Predictions of a model fitted to DFT

When Pt(111) on YF3(111) (β-YF3 structure) is calculated with ML-r²SCAN+rVV10 with HSE06 band edges, the n-type SBH is 5.29 eV.
We ran ML-r²SCAN+U on Y24Bi7VO48 [P1] and found that its ΔH<sub>f</sub> is -3.26 eV atom⁻¹.
We ran ML-r²SCAN on orthorhombic HfPdCu<sub>2</sub> [#59] and found that its unscreened plasma frequency is 4.26 eV.
We ran ML-r²SCAN on monoclinic CaMgAuGa(310) [#12] and found that its work function is 3.51 eV.
When monoclinic K<sub>2</sub>CoO<sub>2</sub> [#14] is calculated with ML-HSE, the predicted VBM–CBM gap is 3.33 eV.
We ran ML-r²SCAN+D4 on orthorhombic SiBr<sub>4</sub> [#60] and found that its bulk modulus is 8.0 GPa.
When orthorhombic CaBiN(001) [#63] is calculated with ML-DFT-LDA, the surface formation energy is 0.56 J/m2.
We ran ML-HSE on oxygen on the phosphorus site in monoclinic SrP<sub>2</sub> [#14] (remark: further charges may be stable) and found that its (1+/0) level relative to the valence band maximum is 0.47 eV.